Here we consider TaTi<sub>5</sub>Cu, which has an ML-estimated electrical resistivity of 52 μΩ cm.
Here we consider SrIr2As2, which has an ML-estimated electrical resistivity of 73 μΩ cm.